- Sr2In2O5 in C2/m, at 300 K: ML-r2SCAN lattice thermal conductivity without isotope scattering 5 W m-1 K-1